Surrogate-model predictions

1. rutile SnO2 [P42/mnm, no. 136], aluminum incorporated on the tin sublattice neighboring arsenic incorporated on the tin sublattice: surrogate HSE06 (remark: shallow levels aren't counted) transition level above valence band (+2/+1) 0.05 eV
2. 4H-SiC, potassium at an interstitial site neighboring manganese at an interstitial site: surrogate HSE06 binding energy (positive if they attract) (K_i(+1) + Mn_i(+1) → K_i–Mn_i(+2)) -0.01 eV
3. monoclinic ZrO2 [P21/c, no. 14], arsenic incorporated on the zirconium sublattice neighboring yttrium incorporated on the zirconium sublattice: surrogate HSE06 binding energy (positive if they attract) (Fermi level at the conduction band's bottom) -0.35 eV
4. ordered Hf0.5Zr0.5O2 [Pc, no. 7], sodium incorporated on the zirconium sublattice neighboring yttrium incorporated on the hafnium sublattice, compositionally ordered alloy: surrogate HSE06 (remark: shallow levels aren't counted) transition level above valence band (+1/0) 0.57 eV
5. GaN, aluminum incorporated on the gallium sublattice neighboring yttrium incorporated on the gallium sublattice: ML-HSE06 binding energy (positive if they attract) (Al_Ga(0) + Y_Ga(0) → Al_Ga–Y_Ga(0)) 0.03 eV
6. m-HfO2, niobium incorporated on the hafnium sublattice neighboring tungsten incorporated on the hafnium sublattice: estimated HSE06 binding energy (positive if they attract) (Nb_Hf(+1) + W_Hf(+2) → Nb_Hf–W_Hf(+3)) -0.23 eV
7. InGaZnO4 [P2/m], Mn on Ga's site next to interstitial Be, an ordered alloy: ML-HSE06 binding energy (positive if they attract) (Mn_Ga(+1) + Be_i(+2) → Mn_Ga–Be_i(+3)) -0.57 eV
8. β-Si3N4 [P63/m, no. 176], nitrogen on the silicon site neighboring oxygen at an interstitial site: ML-predicted HSE06 (remark: shallow levels aren't counted) transition level below conduction band (-2/-3) 1.97 eV
9. 2H-MoS2 [P63/mmc], Si on S's site next to Zn on Mo's site: estimated HSE06 binding energy (positive if they attract) (Si_S(0) + Zn_Mo(-2) → Si_S–Zn_Mo(-2)) 0.68 eV
10. sphalerite (ZnS), silver incorporated on the zinc sublattice neighboring fluorine at an interstitial site: surrogate HSE06 binding energy (positive if they attract) (Ag_Zn(-1) + F_i(-1) → Ag_Zn–F_i(-2)) -0.26 eV
11. bixbyite Sc2O3, vacancy-assisted diffusion of substitutional tantalum on scandium sites, q = -2: estimated r2SCAN migration barrier 3.04 eV
12. ceria (CeO2) [Fm-3m], Be on Ce's site next to N on O's site: surrogate HSE06 binding energy (positive if they attract) (between neutral defects) 2.61 eV
13. 2H-WSe2 [P63/mmc], P on Se's site next to Zn on W's site: ML-HSE06 binding energy (positive if they attract) (between neutral defects) 0.62 eV
14. β-Ga2O3 [C2/m, no. 12], indium incorporated on the gallium sublattice neighboring lithium incorporated on the gallium sublattice: ML-predicted HSE06 binding energy (positive if they attract) (Fermi level at the host's own trapped hole's level) 0.09 eV
15. GaAs, molybdenum incorporated on the gallium sublattice neighboring scandium incorporated on the gallium sublattice: surrogate HSE06 (remark: shallow levels aren't counted) transition level above valence band (+2/+1) 0.19 eV
16. zinc-blende Si0.5Ge0.5 [F-43m, no. 216], arsenic incorporated on the silicon sublattice neighboring magnesium incorporated on the silicon sublattice, compositionally ordered alloy: estimated HSE06 (remark: shallow levels aren't counted) transition level above valence band (0/-1) 0.1 eV
17. α-Al2O3 [R-3c, no. 167], zinc incorporated on the aluminum sublattice neighboring chlorine at an interstitial site: ML-HSE06 binding energy (positive if they attract) (between neutral defects) 3.15 eV
18. zircon-type ZrSiO4, lanthanum incorporated on the zirconium sublattice neighboring zinc incorporated on the silicon sublattice: ML-HSE06 binding energy (positive if they attract) (La_Zr(0) + Zn_Si(+1) → La_Zr–Zn_Si(+1)) 0.5 eV
19. ZnO [P63mc], C migration by the interstitial mechanism, wurtzite, charge -2: ML-estimated HSE06 migration barrier 1.63 eV
20. α-quartz GeO2 [P3121], Ca on Ge's site next to P on O's site: ML-HSE06 (remark: shallow levels aren't counted) transition level below conduction band (-2/-3) 0.4 eV
21. cubic Y2O3, lutetium incorporated on the yttrium sublattice neighboring nickel at an interstitial site: ML-predicted HSE06 (remark: shallow levels aren't counted) transition level above valence band (-1/-2) 5.52 eV
22. cubic In2O3, molybdenum incorporated on the indium sublattice neighboring niobium incorporated on the indium sublattice: estimated HSE06 binding energy (positive if they attract) (between neutral defects) -0.54 eV
23. cubic diamond (C), substitutional magnesium impurity neighboring a substitutional palladium impurity: ML-predicted HSE06 binding energy (positive if they attract) (Mg_C(-2) + Pd_C(0) → Mg_C–Pd_C(-2)) 3.17 eV
24. anatase TiO2, boron incorporated on the titanium sublattice neighboring carbon incorporated on the oxygen sublattice: surrogate HSE06 (remark: shallow levels aren't counted) transition level above valence band (+1/0) 3.6 eV
25. tetragonal TiSrO3, nitrogen incorporated on the oxygen sublattice neighboring phosphorus incorporated on the strontium sublattice: ML-HSE06 (remark: shallow levels aren't counted) transition level below conduction band (0/-2) 0.17 eV
26. AlN, germanium incorporated on the aluminum sublattice neighboring potassium incorporated on the aluminum sublattice: ML-HSE06 (remark: shallow levels aren't counted) transition level above valence band (-1/-3) 5.52 eV
27. GaP, gallium-site vacancy neighboring cobalt at an interstitial site: ML-estimated HSE06 (remark: shallow levels aren't counted) transition level above valence band (+1/0) 0.01 eV
28. Ge, substitutional boron impurity neighboring beryllium at an interstitial site: estimated HSE06 binding energy (positive if they attract) (B_Ge(-1) + Be_i(+2) → B_Ge–Be_i(+1)) 0.78 eV
29. diamond cubic Si [Fd-3m], interstitial Fe next to interstitial Fe: estimated HSE06 binding energy (positive if they attract) (Fe_i(+1) + Fe_i(+1) → Fe_i–Fe_i(+2)) 0 eV
30. ZnSe [F-43m], Si migration by the vacancy mechanism, zinc-blende, on Zn's site, paired with a vacancy of Zn, charge -2: ML-predicted HSE06 migration barrier 1.75 eV
31. zinc-blende InP [F-43m], Nb on In's site next to O on P's site: surrogate HSE06 binding energy (positive if they attract) (Fermi level at the valence band's top) -0.49 eV
32. YOF [R-3m], Mn migration by the interstitial mechanism, rhombohedral, charge +1: estimated HSE06 migration barrier 1.95 eV